Learned estimates of DFT results for materials that may not exist:

The (01-11) face of trigonal Bi2O3 [P3_121] (from the bulk band edges) was studied in ML-r2SCAN, where its ionization potential (IP) equals 5.4 eV.
a-Sb8Si20Te72 was studied in an ML model of a learned potential, where its mass density (ρ) equals 4.9 g/cc.
Be2Sn [Pnma] was studied in ML-HSE06, where its predicted band gap equals 0.0 eV.
Within ML-r2SCAN, IrSi on ZnSe(110) is found to have a γ_int of 1.7 J/m².
Within ML-r2SCAN, the interface between LaZn4 and c-BN(001) is found to have a γ_int of 3.6 J/m².
Within ML-r2SCAN+rVV10, a-Ge29Te67Se4 (remark: a learned potential made the glass) is found to have an elastic modulus of 21 GPa.
A Co substitutional on Li (Co_Li) in cubic Li2O [Fm-3m] (growth conditions giving the lowest defect formation energy) was studied in ML-r2SCAN with HSE06 band edges (remark: further charges may be stable), where its defect formation energy at mid-gap equals 1.8 eV.
Within ML-r2SCAN+U+rVV10, the (013) face of monoclinic ZnFe3O(PO4)3 [P2_1/m] is found to have a surface energy γ of 1.0 J/m².
Within ML-r2SCAN+U, monoclinic CuW2O5 [Pc] is found to have an electron effective mass of 2.2 m₀.
A dilute S solute in Ge [P63/mmc] was studied in ML-r2SCAN, where its E_sol relative to the pure solute element equals 0.5 eV.
Within ML-r2SCAN, cubic Y7Al [Fm-3m] is found to have a plasma energy of 2.1 eV.
triclinic TlZnI3 [P1] was studied in ML-HSE06, where its predicted band gap equals 3.7 eV.
Within ML-r2SCAN+rVV10, the BiS homobilayer (remark: this method failed a lab check) is found to have a separation work of 0.36 J/m².
tetragonal Pd5Pb4Zn [P4/mmm] was studied in ML-r2SCAN, where its shear modulus G equals 20 GPa.
orthorhombic BaTb2MgO5 [Pnma] was studied in ML-r2SCAN and HSE06, where its static relative permittivity equals 19.
Within ML-r2SCAN, YBi23Ge2O40 [P1] (temperature: 300) is found to have a r2SCAN-BTE orientationally averaged lattice thermal conductivity at 300 K in the isotopically pure limit of 0.9 W/m-K.